Estimated by a model fitted to DFT

Within ML-predicted r2SCAN+rVV10, P21/c La2Si2O7(001) on C2/m Al2O3(100) is found to have a W_sep of 1 J m⁻².
cubic LaCd(100) on a L12 TmIn₃(100) substrate was studied in ML-predicted r2SCAN+rVV10, where its W_sep equals 2.1 J m⁻².